{"compound": "Ce(ClO3)4", "space_group": "P42/n", "method": "ML-r2SCAN+rVV10 shifted to the HSE06 gap", "refractive index at 589 nm (across c)": 2.18}
{"compound": "Ca3ZnNi3Pt6", "space_group": "Pm", "method": "ML-r²SCAN", "states at the Fermi level [per eV per atom]": 0.495}
{"compound": "Mg9Ga3Co3Ir", "space_group": "#156", "method": "ML-r²SCAN", "largest atomic moment [μB]": 1.59}
{"compound": "ScRuSi2", "space_group": "#62", "method": "ML-r²SCAN", "interband ε2 (0.75 eV)": 24.6}
{"compound": "W3InGa4", "space_group": "#139", "method": "ML-r²SCAN", "mean interband ε2 from 800 to 2500 nm": 30.7}
{"compound": "Tl2AlF5", "space_group": "#63", "method": "ML-r²SCAN", "elastic constant (C12) [GPa]": 24}
{"compound": "Ba2SiSb", "space_group": "#225", "method": "ML-r2SCAN+rVV10 and r2SCAN", "mean longitudinal polar phonon [meV]": 18.2}
{"compound": "Ra3Nb2VO9", "space_group": "#63", "method": "ML-r2SCAN+U shifted to the HSE06 gap", "Abbe number": 8.8}
{"compound": "Ti2P2Te", "space_group": "#15", "method": "ML-r²SCAN", "interband ε2 (3 eV)": 14.7}
{"compound": "CaPd3S4", "space_group": "#223", "method": "ML-r²SCAN", "interband ε2 (2 eV)": 15.4}
{"compound": "La2Lu2Co2Si3", "space_group": "#229", "method": "ML-r²SCAN", "largest atomic moment [μB]": 1.18}
{"compound": "MnSnF4", "space_group": "#2", "method": "ML-r2SCAN+U", "magnetisation [T]": 0.002}
{"compound": "NaLiAlPb2F11", "space_group": "#102", "method": "ML-r²SCAN", "distance to the next conduction band [eV]": 0.07}
{"compound": "GdRhIn", "space_group": "#189", "method": "ML-r²SCAN", "absorption of a small sphere in water (700 to 1350 nm) [μm²/μm³]": 6.29}
{"compound": "Na3Sr3Cr2B7Se18", "space_group": "#2", "method": "ML-r²SCAN", "distance to the next valence band of its spin [eV]": 0.023}
{"compound": "Ba4SrSnO6", "space_group": "#15", "method": "ML-r2SCAN+rVV10", "distance to the next conduction band [eV]": 0.22}
{"compound": "C2/m Al2O3(100) on C2221 Y3TaO7(100)", "method": "ML-r2SCAN+rVV10", "interface dipole [eV]": 1.35}
{"compound": "Cd2Np2O7", "space_group": "P-1", "method": "ML-r²SCAN", "electron density of states mass [m_e]": 6.3}
{"compound": "Cu7Co17O32", "space_group": "#115", "method": "ML-r2SCAN+U", "predicted least direct gap [eV]": 0.85}
{"compound": "RaGa(BO3)F2", "space_group": "#176", "method": "ML-r2SCAN + SOC", "conduction spin splitting coefficient α [eV Å]": 0.0000}
{"compound": "InAlF6", "space_group": "#163", "method": "ML-r²SCAN", "elastic constant (C12) [GPa]": 5}
{"compound": "SrSc6Al2Cu11", "space_group": "#3", "method": "ML-r²SCAN", "states at the Fermi level [per eV per atom]": 0.575}
{"compound": "YbPd2Ge2", "space_group": "I4/mmm", "method": "ML-r²SCAN", "predicted band gap with spin-orbit coupling [eV]": 0.00}
{"compound": "BaSrOTe", "space_group": "Cmcm", "method": "ML-r2SCAN+rVV10 shifted to the HSE06 gap", "birefringence at long wavelengths": 0.088}